Estimated by a model fitted to DFT

compound; symmetry; case; theory; remark; result
zinc-blende ZnSe; -; Cl on Se's site next to interstitial Fe; estimated HSE06; -; fixed-charge binding energy (q = +2) -0.33 eV
zinc-blende CdTe; -; F occupying one Te site and C at a site normally held by Te side by side; surrogate HSE06; -; binding energy of the neutral pair 1.31 eV
HfSiO4; I41/amd; interstitial Cu atom, q = 0, zircon-type; ML-predicted r2SCAN; -; long-range migration barrier 0.17 eV
β-Ga2O3; -; W_Ga-V_O complex; ML-estimated HSE06; shallow levels aren't counted; thermodynamic +3/+2 level above the valence band 2.19 eV
zircon, ZrSiO4; -; vacant Zr site beside Be on the Si site; estimated HSE06; -; complex binding energy for total charge +2 1.35 eV
Si2N2O; Cmc21; Y_Si substitution next to a Zn atom occupying a Si site; ML-predicted HSE06; -; fixed-charge binding energy (q = -1) 0.68 eV
4H-SiC; P63mc; nearest-neighbour configuration of Na at an interstitial site and a single O atom replacing C; ML-HSE06; -; charge-neutral pair binding energy 1.01 eV
wurtzite AlN; P63mc; interstitial Fe beside W in place of one Al atom; estimated HSE06; shallow levels aren't counted; transition level for +3/+2 relative to the VBM 1.8 eV